Please note that all values here are machine-learned estimates of the indicated method's results, not actual calculations or measurements. Some random noise has been added.

Within the estimated r2SCAN+rVV10 approximation, the work of separation (relaxed, with the impurity staying on whichever surface gives the lower energy) for the Ru(0001)/Si-terminated La₂SiO₅(010) junction incorporating 3.2e14 S atoms per square centimetre (remark: this method failed a lab check: a work of adhesion's change between two substrates) takes the value 0.5 J/m².
In this work, the relaxed film-substrate work of separation for a film of Sn(100) on ZrSiO₄(101) with a sheet density of 5.7e14 N atoms per cm² at the interface (remark: this method failed a lab check: a work of adhesion's change between two substrates) at the estimated r2SCAN+rVV10 level is 1.5 J/m².
The estimated r2SCAN+rVV10 number for the relaxed separation energy per unit area of the Co(0001)/α-cristobalite-type SiO₂(101) stack with C at an areal density of 8.6 nm^-2 between the layers (remark: this method failed a lab check: a work of adhesion's change between two substrates) is about 0.2 J/m².
We consider Cu₃Au(111) on Al-terminated Ti₂AlN(0001) with 1/2 ML of N where the two meet (remark: not checked against measurements), for which the estimated r²SCAN work of separation (relaxed separated slabs minus the joined interface, per unit area, with the impurity on its preferred side) is 1.4 J/m².
Based on estimated r²SCAN, the relaxed film-substrate work of separation for the Bi(0001)/tetragonal zirconia-type ZrO₂(101) interface with a sheet density of 1.2e15 B atoms per cm² (remark: not checked against measurements) is estimated at about 0.1 J/m².
Estimated r2SCAN+rVV10 | Ag(001) bonded to TiC(001) with B at a dose of 9.4e14 cm^-2 in between (remark: this method has passed no lab check, and failed one on pairs that react) | relaxed work of separation (cost per unit area of detaching the film, with the impurity on the more favourable face) | 2.2 J/m²
The short answer is that the estimated r²SCAN separation energy per unit area (after relaxation, impurity kept on the side that minimizes the energy) for Au(001) on WO₃(001) with 9.2 atoms/nm² of Al trapped beneath the film (remark: not checked against measurements) is 1.01 J/m².
The predicted work of separation (relaxed, with the impurity staying on whichever surface gives the lower energy) for Sc(0001) in contact with VB(111) across an interface containing 3.4 Cl atoms per square nanometre (remark: this method has passed no lab check, and failed one on pairs that react), using estimated r2SCAN+rVV10, is about 3.0 J/m².
For the work of separation (relaxed, with the impurity staying on whichever surface gives the lower energy) for Al₃Sc(111) on WSi₂(001) with 4.9 atoms of F per square nanometre where the two meet (remark: this method has passed no lab check, and failed one on pairs that react), the estimated r2SCAN+rVV10 value is about 1.2 J/m².
When La₂O₃(0001) coated with Ir(111), with Al at an areal density of 5.6 nm^-2 at the boundary (remark: this method failed a lab check: a work of adhesion's change between two substrates) is treated with estimated r2SCAN+rVV10, the work of adhesion (energy per area to part the interface into relaxed surfaces, leaving the impurity where the energy is lower) is 1.9 J/m².
If estimated r²SCAN is used for the interface between La(111) and TaB(111) containing Mg at 5.9 atoms per nm² (remark: not checked against measurements), the resulting impurity-modified work of separation is about 1.9 J/m².
With the estimated r2SCAN+rVV10 functional, the work of separation (relaxed separated slabs minus the joined interface, per unit area, with the impurity on its preferred side) for Pt(111) deposited over a sheet density of 9.6e14 B atoms per cm² on La₂O₃(0001) (remark: this method failed a lab check: a work of adhesion's change between two substrates) works out to about 2.52 J/m².
We report the estimated r2SCAN+rVV10 work of separation (relaxed separated slabs minus the joined interface, per unit area, with the impurity on its preferred side) for Sb(0001) bonded to MoO₂(010) with B at an areal density of 1.9 nm^-2 in between (remark: this method has passed no lab check, and failed one on pairs that react) as 0.4 J/m².
